{"formula": "Si15O8N14", "sg": "Cc, no. 9", "xc": "ML-r2SCAN meta-GGA", "shear modulus [GPa]": 93}
{"formula": "GaFe6Ge", "sg": "P4/mmm, no. 123", "case": "neutral Ge vacancy (V_{Ge}), Ge-rich limit", "xc": "ML-GGA-PBEsol", "formation energy [eV]": 2.48}
{"formula": "Ba12Sr8Se9S6O5", "sg": "Pmm2", "xc": "ML-r²SCAN+rVV10", "mean electron effective mass [electron masses]": 0.55}
{"formula": "CdF2(111)/Rh(111) interface", "xc": "ML-r²SCAN+rVV10 with HSE06 band edges", "electron barrier [eV]": 0.84}